These calculated values have been blurred a little, so none is exact.

Approximate DFT (r2SCAN) predicts the energy on the Ga site in the eighth atomic layer of In$_{0.5}$Ga$_{0.5}$P relative to the main interface site for B replacing Al, Ga or In at the interface of In$_{0.5}$Al$_{0.5}$P grown on (001) In$_{0.5}$Ga$_{0.5}$P (1.55×10¹⁴ cm⁻²) to be 0.01 eV.
The E$_{bind}$ for neutral defects (energy released on pairing) obtained with approximate hybrid DFT (HSE06) for a sulfur-on-oxygen substitution next to the oxygen vacancy in quartz (SiO$_{2}$) (P3$_{2}$21) is 0.4 eV.
Approximate DFT (r2SCAN) | interstitial H next to interstitial O in HfZrO4 (Pc, an ordered alloy) | transition level ε(2+/+) measured from the VBM | about -0.2 eV
Approximate DFT (r2SCAN) [0 0 1] migration barrier for interstitial carbon diffusion in monoclinic HfO$_{2}$ (P2$_{1}$/c, q=+4): 0.8 eV.
With exchange and correlation described by approximate r2SCAN+rVV10 with HSE06 band edges, the conduction band step from PtSSe to MoTeSe for 1L-MoTeSe/1L-PtSSe is -0.4 eV.
Turning to In substituting for Si in plane 4 (site 4, 4 Si neighbors) at the a-Pt$_{0.50}$Si$_{0.50}$/Si interface, sample 1, the approximate r2SCAN (VASP, relaxed, spin orbit: False) shift in the Schottky barrier for electrons amounts to 0.42 eV.
Entry for a chlorine-on-oxygen substitution next to a germanium-on-zirconium substitution in monoclinic ZrO$_{2}$: approximate hybrid DFT (HSE06) E$_{bind}$ for neutral defects (energy released on pairing) = 1.85 eV.
Property: segregation energy from bulk Si; system: Zn in place of Ge or Si at the interface of Si0.75Ge0.25 on Si(110) (1.19×10¹⁴ per cm²) (remark: the alloy is an ordered stand-in); approximate hybrid DFT (HSE06) value: about -0.22 eV.
Density functional theory with approximate hybrid DFT (HSE06) puts the [1 0 0] migration barrier for interstitial boron diffusion in ordered ferroelectric HfZrO$_{4}$ (Pc, q=+3) at about 0.89 eV.
Entry for a-Ti$_{0.33}$(Si,Ge)0.67/Si$_{0.5}$Ge$_{0.5}$ interface model 3 with In_Ge in plane 2 (site 3, first shell of 1 Ge and 3 Si): approximate r2SCAN (VASP, relaxed) segregation energy E$_{seg}$ from the bulk = about -0.09 eV.
The E$_{bind}$ for Ba$_{\mathrm{Hf}}^{2-}$ + Mg$_{\mathrm{Hf}}^{2-}$ → (Ba$_{\mathrm{Hf}}$-Mg$_{\mathrm{Hf}}$)$^{4-}$ (energy released on pairing) that approximate hybrid DFT (HSE06) assigns to a barium-on-hafnium substitution next to a magnesium-on-hafnium substitution in baddeleyite-type HfO$_{2}$ is -0.33 eV.
If approximate PBE0 is used for a barium-on-hafnium substitution next to a calcium-on-hafnium substitution in monoclinic HfO$_{2}$ (remark: the host may rearrange around Ba_Hf–Ca_Hf(-2); the host may rearrange around Ba_Hf(0)), the resulting E$_{bind}$ for Ba$_{\mathrm{Hf}}^{0}$ + Ca$_{\mathrm{Hf}}^{2-}$ → (Ba$_{\mathrm{Hf}}$-Ca$_{\mathrm{Hf}}$)$^{2-}$ (energy released on pairing) is 0.84 eV.
Next is Fm-3m Co(100) on Cmcm CaSO4(010) (remark: this method failed a lab check: a barrier's change between two metals on one substrate), where approximate r2SCAN+rVV10 with HSE06 band edges puts the Schottky barrier height for electrons at about 3.25 eV.
Approximate hybrid DFT (HSE06) transition level ε(0/-) measured from the VBM for an aluminum-on-germanium substitution next to an aluminum-on-germanium substitution in rutile GeO$_{2}$ (P4$_{2}$/mnm): 0.9 eV.
Within the approximate r2SCAN+rVV10 with HSE06 band edges approximation, the Schottky barrier height for electrons for monoclinic HfTe$_{3}$(001) on an orthorhombic AlInN$_{2}$(100) [wurtzite (11-20)] substrate (remark: this method failed a lab check: a barrier's change between two metals on one substrate) takes the value about 1.9 eV.
For Cd on Ga's site next to O on P's site in zinc-blende GaP (F-43m), the approximate DFT (r2SCAN) relative energy of the most stable configuration found at 4.52 Å separation (q = 0, closest pair set to zero) is 0.79 eV.
